To the reader: each result here is what a machine-learned model estimates the named functional would give, not a calculation or measurement. Some random noise has been added.

In this work, the binding energy (neutral pair relative to its separate neutral parts, positive if bound) for interstitial Zr next to one Hf atom in an interstitial position in Si (Fd-3m) at the estimated HSE06 level is 1.9 eV.
Q: What is the estimated r2SCAN interfacial work of separation for RuAl(110) bonded to α-MoB-type MoB(112) with 1.2e15 atoms/cm² of S in between (remark: not checked against measurements)? A: 1.4 J/m2.
At the estimated HSE06 level, the binding energy for SiGe (F-43m) with one Hf atom in place of a host Ge atom sitting right next to interstitial vanadium (remark: all defects neutral) is about 0.9 eV.
Method: estimated HSE06; property: complex binding energy (sum of the two neutral formation energies minus that of the neutral pair); structure: germanium containing O on a host lattice site and Ba substituting for Ge as nearest neighbours; value: 3.21 eV.
[estimated HSE06] The neutral complex binding energy for Ba occupying one Ge site in the first coordination shell of an extra Au atom between lattice sites in Ge (Fd-3m) is about 2.27 eV.
The estimated HSE06 value of the pairing energy (isolated neutral defects minus neutral pair, positive if bound) for a complex of a single W interstitial and the Co_i defect at nearest-neighbour separation in SnO2 is 0.0 eV.
This section concerns Cu at an interstitial site attached to a vacancy with three C on neighbouring lattice sites in silicon, whose attachment energy (one extra neutral interstitial joining a neutral cluster, positive if bound) in estimated HSE06 is 3.29 eV.
In estimated HSE06, the interstitial trapping energy (energy before capture minus energy after, neutral charge states throughout) associated with a vacant site bordered by four N in substitutional positions in silicon after capturing an extra Mo atom between lattice sites is -0.06 eV.
If estimated HSE06 is used for the Br-on-C substitution directly beside the Si monovacancy in 3C-SiC (remark: all defects neutral), the resulting binding energy is 6.2 eV.
In estimated HSE06, the pairwise binding energy associated with a complex of the Li_Ge substitutional defect and O on the Ge sublattice at nearest-neighbour separation in SiGe (F-43m) (remark: all defects neutral) is 2.6 eV.
Evaluating the neutral complex binding energy for silicon with Be on a host lattice site sitting right next to one Zr atom in an interstitial position with estimated HSE06 gives 2.60 eV.
The relaxed separation work for a layer of In(101) on a substrate of N-ended TaN(0001) (tungsten carbide structure) with Cr at a coverage of 3/4 ML sandwiched between them (remark: this method has passed no lab check, and failed one on pairs that react), according to estimated r2SCAN+rVV10, is 2.5 J/m².
Estimated r2SCAN+rVV10 puts the work of adhesion (energy per area to part the interface into relaxed surfaces, leaving the impurity where the energy is lower) for an interface holding F impurities at 1.2e15 cm⁻² between Bi(0001) and YVO4(100) (zircon structure) (remark: this method failed a lab check: a work of adhesion's change between two substrates) at about 0.9 J/m2.
If you need the segregation energy (energy change on moving the dopant from inside the semiconductor to its most stable interface site) for substitutional C on the Si site at the interface that SiGe(110) forms with ZrGe2 (remark: an idealized interface), estimated r2SCAN gives -0.14 eV.
For the binding energy (cost of moving the two defects far apart, all species neutral) of a single vanadium interstitial paired with the Pt_i defect at nearest-neighbour distance in HfSiO4, estimated HSE06 yields 1.6 eV.
This section concerns a defect pair in crystalline InGaZnO4, with Ga and Zn ordered in rows with As on the O sublattice next to the Ga vacancy, whose pair stabilization energy (energy saved by combining two neutral defects into a neutral complex) in estimated HSE06 is 6.10 eV.
We consider Te at a site normally held by Si at the Si(001) face beneath a layer of amorphous Sc0.9Al0.1O1.5 (remark: an idealized interface; a learned potential made the glass), for which the estimated r2SCAN segregation energy is -0.8 eV.
